{"formula": "Rh(111)/rock salt-structured TaC(110) interface", "xc": "ML-r²SCAN+rVV10", "remark": "this method failed a lab check", "ideal work of separation [J m⁻²]": 5.14}
{"formula": "Mo(110)/rock salt-structured KBr(001) interface", "xc": "ML-r²SCAN+rVV10", "remark": "this method failed a lab check", "ideal work of separation [J m⁻²]": 0.47}
{"formula": "Cd(0001)/rutile-structured OsO2(110) interface", "xc": "ML-r²SCAN+rVV10", "remark": "this method failed a lab check", "ideal work of separation [J m⁻²]": 1.55}
{"formula": "Cr(110)/delafossite-structured CuAlO2(01−12) interface", "xc": "ML-r²SCAN+rVV10", "remark": "this method failed a lab check", "ideal work of separation [J m⁻²]": 2.05}
{"formula": "Re(0001)/anti-CdI2-structured Nb2C(01−12) interface", "xc": "ML-r²SCAN+rVV10", "remark": "this method failed a lab check", "ideal work of separation [J m⁻²]": 4.11}
{"formula": "Os(0001)/TaN(10−11) (ε-TaN type) interface", "xc": "ML-r²SCAN+rVV10", "remark": "this method failed a lab check", "ideal work of separation [J m⁻²]": 3.96}
{"formula": "Ti(0001)/Si-terminated X1 oxyorthosilicate-structured La2SiO5(010) interface", "xc": "ML-r²SCAN+rVV10", "remark": "this method failed a lab check", "ideal work of separation [J m⁻²]": 1.87}
{"formula": "CuAu(101)/ruthenium diboride-structured RuB2(110) interface", "xc": "ML-r²SCAN+rVV10", "remark": "this method failed a lab check", "ideal work of separation [J m⁻²]": 2.91}
{"formula": "Mo(110)/rock salt-structured ZrN(110) interface", "xc": "ML-r²SCAN+rVV10", "remark": "this method failed a lab check", "ideal work of separation [J m⁻²]": 3.90}
{"formula": "Cd(0001)/Mg-terminated cubic perovskite-structured KMgF3(001) interface", "xc": "ML-r²SCAN+rVV10", "remark": "this method failed a lab check", "ideal work of separation [J m⁻²]": 0.37}
{"formula": "AgMg(110) on V-ended V3Si(001) (A15 structure)", "xc": "ML-r²SCAN+rVV10", "remark": "this method failed a lab check", "ideal work of separation [J m⁻²]": 2.55}
{"formula": "Al3Sc(111)/C(0001) (graphite type) interface", "xc": "ML-r²SCAN+rVV10", "remark": "this method failed a lab check", "ideal work of separation [J m⁻²]": 0.37}
{"formula": "Bi(0001) on ZrSiO4(100) (zircon structure)", "xc": "ML-r²SCAN+rVV10", "remark": "this method failed a lab check", "ideal work of separation [J m⁻²]": 0.36}
{"formula": "Ca(001)/C40-structured NbSi2(11−21) interface", "xc": "ML-r²SCAN+rVV10", "remark": "this method failed a lab check", "ideal work of separation [J m⁻²]": 1.88}
{"formula": "Zn(0001) on In2O3(110) (bixbyite structure)", "xc": "ML-r²SCAN+rVV10", "remark": "this method failed a lab check", "ideal work of separation [J m⁻²]": 1.19}
{"formula": "Os(0001)/CrB-structured TaB(111) interface", "xc": "ML-r²SCAN+rVV10", "remark": "this method failed a lab check", "ideal work of separation [J m⁻²]": 5.47}
{"formula": "Ir(111)/Co-terminated FeSi-structured CoSi(111) interface", "xc": "ML-r²SCAN+rVV10", "remark": "this method failed a lab check", "ideal work of separation [J m⁻²]": 4.12}
{"formula": "Nb(110)/scheelite-structured LiYF4(101) interface", "xc": "ML-r²SCAN+rVV10", "remark": "this method failed a lab check", "ideal work of separation [J m⁻²]": 0.69}
{"formula": "K(110) on Al-ended Ti3AlC2(0001) (312 MAX structure)", "xc": "ML-r²SCAN+rVV10", "remark": "this method failed a lab check", "ideal work of separation [J m⁻²]": 0.80}
{"formula": "Ir(111)/C-terminated antiperovskite-structured Ti3AlC(001) interface", "xc": "ML-r²SCAN+rVV10", "remark": "this method failed a lab check", "ideal work of separation [J m⁻²]": 4.88}
{"formula": "TiN(001)/fluorite-structured BaF2(110) interface", "xc": "ML-r²SCAN+rVV10", "remark": "this method failed a lab check", "ideal work of separation [J m⁻²]": 0.59}
{"formula": "AgMg(110)/SiO2(001) (α-cristobalite type) interface", "xc": "ML-r²SCAN+rVV10", "remark": "this method failed a lab check", "ideal work of separation [J m⁻²]": 1.95}
{"formula": "Sb(0001) on LiTaO3(10−10) (lithium niobate structure)", "xc": "ML-r²SCAN+rVV10", "remark": "this method failed a lab check", "ideal work of separation [J m⁻²]": 0.29}
{"formula": "CuPd(110)/MnP-structured IrSi(011) interface", "xc": "ML-r²SCAN+rVV10", "remark": "this method failed a lab check", "ideal work of separation [J m⁻²]": 3.41}